Approximate values: calculated results with some random noise added.

Approximate r2SCAN+rVV10 with HSE06 band edges ΦBn for the rock salt-type KCl(110)/Pt(001) interface: about 3.2 eV.
Turning to CaAu5 on SiGe(110) (remark: this method failed its lab check), the approximate r2SCAN with HSE06 band edges ΦBn amounts to 0.6 eV.
Entry for YAu on AlN(0001) (remark: this method failed its lab check): approximate r2SCAN with HSE06 band edges ΦBn = about 2.57 eV.
The approximate r2SCAN with HSE06 band edges ΦBn for the TiNi₂Ga–N-terminated diamond(110) interface (remark: this method failed its lab check) is 2.5 eV.
